Machine-learning estimates, not calculations

P21/m ZrTe3(001) on P4/mbm V3B2(201) was studied in ML-estimated r2SCAN+rVV10, where its interfacial work of separation equals 1.97 J/m².

NdCd(110)/dicopper tin trisulfide (010) was studied in ML-estimated r2SCAN+rVV10 (remark: this method failed a lab check: work of separation), where its interfacial work of separation equals 2.36 J/m².

Within ML-estimated r2SCAN+rVV10, niobium monoboride (001)/lutetium(10$\bar{1}$0) is found to have an interfacial work of separation of 3.65 J/m².

Fm-3m Mg2Ge(111) on P-3m1 La2O2Se(0001) was studied in ML-estimated r2SCAN+rVV10, where its interfacial work of separation equals 0.88 J/m².

P63/mmc C(0001) on R-3m RbLuSe2(0001) was studied in ML-estimated r2SCAN+rVV10 (remark: this method failed a lab check: work of separation), where its interfacial work of separation equals 0.23 J/m².

Within ML-estimated r2SCAN+rVV10, Nb$_{2}$AlC(0001)/PdCoO$_{2}$(01$\bar{1}$5) is found to have an interfacial work of separation of 4.36 J/m².

Within ML-estimated r2SCAN+rVV10, scandium monotelluride (10$\bar{1}$0)/Ti$_{5}$Al$_{2}$C$_{3}$(0001) is found to have an interfacial work of separation of 1.7 J/m².

Pm-3m KMgH3(110) on R-3m KSmS2(10-14) was studied in ML-estimated r2SCAN+rVV10, where its interfacial work of separation equals 0.53 J/m².

a film of titanium nitride (001) on orthorhombic perovskite-type calcium titanate (100) was studied in ML-estimated r2SCAN+rVV10 (remark: this method failed a lab check: a work of adhesion's change between two substrates), where its interfacial work of separation equals 1.35 J/m².

SrMg$_{2}$N$_{2}$(10$\bar{1}$1)/tetragonal zirconia(001) was studied in ML-estimated r2SCAN+rVV10, where its interfacial work of separation equals 1.06 J/m².

Within ML-estimated r2SCAN+rVV10, Pt$_{2}$Ge(10$\bar{1}$1)/Ba$_{2}$ZrS$_{4}$(001) (remark: this method failed a lab check: work of separation) is found to have an interfacial work of separation of 1.1 J/m².

Within ML-estimated r2SCAN+rVV10, calcium telluride (100)/calcium chloride (100) is found to have an interfacial work of separation of 0.27 J/m².